* amorphous Si75Pd12Al8Zr5 oxynitride with 40% N: ML-r2SCAN+rVV10 (remark: a learned potential made the glass) mass per unit volume 3.22 g/cm³
* orthorhombic O17Sr6Ta2Y4 in Pmm2: ML-r2SCAN rigidity modulus 70 GPa
* monolayer GeSe/Sb(0001): ML-r2SCAN+rVV10 with HSE06 band edges (remark: this method failed a lab check) barrier height ΦBn 1.05 eV
* monoclinic La2O6Si in C2/m: ML-HSE06 predicted bandgap 5.21 eV
* cubic AlIn7P8 in F-43m, Fe dopant on an In site: ML-r2SCAN+rVV10 with HSE06 band edges (remark: further charges may be stable) (0/1-) charge transition level above the VBM 0.98 eV
* trigonal Ca4Cu9Ga4In2Ir2 in P3m1: ML-r2SCAN incompressibility 84 GPa
* monolayer PtTe2 on Os(10-10): ML-r2SCAN+rVV10 work per unit area to rigidly separate the interface 2.29 J/m2
* monolayer HfSe2/Pd(111): ML-r2SCAN+rVV10 with HSE06 band edges (remark: this method failed a lab check) barrier height ΦBn 0.40 eV
* CsRb3Te2 in P-4m2: ML-G0W0 with spin-orbit coupling predicted bandgap 3.46 eV
* hexagonal Al6B4Fe3Nb3Si2 in P-62m: ML-PBEsol intrinsic resistivity at 300 K 53 micro-ohm cm
* amorphous Si0.48Nb0.32Ti0.2O2.16: ML-r2SCAN+rVV10 (remark: a learned potential made the glass) E-modulus 65 GPa
* monoclinic AgPdRh2Sb2Zr3 in Pm: ML-r2SCAN incompressibility 144 GPa
* MoPt2Si3 on CdSe(0001): ML-r2SCAN with HSE06 band edges (remark: this method failed a lab check) barrier height ΦBn -0.06 eV
* Pd2Si(11-21) contact on Sr2In2O5(100): ML-r2SCAN+rVV10 with HSE06 band edges (remark: this method failed a lab check) barrier height ΦBn 1.06 eV
* amorphous In0.63Nb0.17Ge0.14Sn0.06O1.77: ML-r2SCAN+rVV10 (remark: a learned potential made the glass) mass per unit volume 6.16 g/cm³
* GaN(000-1) with a Ti2Ga overlayer: ML-r2SCAN with HSE06 band edges (remark: this method failed a lab check) barrier height ΦBn 0.61 eV